Estimates, from a fitted model

ML-estimated in-plane lattice constant [angstroms]:
CuFeIn (P6<sub>3</sub>/mmc) = 4.492
Mn<sub>0.4704</sub>Ca<sub>0.5096</sub>Fe<sub>2.01</sub>O<sub>4</sub> (Fd-3m) = 9.04
ScMn<sub>3</sub>Al<sub>12</sub> (Pm-3m) = 7.51
EuCuP<sub>2</sub> (P4/nmm) = 4.070
MnNNi2 (Fm-3m) = 4.462
Nb<sub>2</sub>AsB<sub>0.3</sub>N<sub>0.7</sub> (P6<sub>3</sub>/mmc) = 4.116
GdEu<sub>2</sub>IO<sub>4</sub> (P4/mmm) = 3.965
Au<sub>5</sub>Pt<sub>3</sub> (P6<sub>3</sub>/mcm) = 4.204